* Sr8Ca7U3Te2O30 in I4/m: ML-r²SCAN hole mass 5.4 m_e